Task: estimate the ML-r2SCAN result for a neutral missing Zr atom (v$_{\mathrm{Zr}}$) in hexagonal Ac$_2$Zr$_3$Si$_6$ in P$\bar{6}$m2, No. 187 (μ_Zr at the Zr-rich limit).
Answer: formation energy 3.20 eV

Q: What does ML-r2SCAN give for a neutral Zr vacancy in Cs2ZrGe2O7 in C2/c (Zr-rich)?
A: The formation energy is 16.06 eV.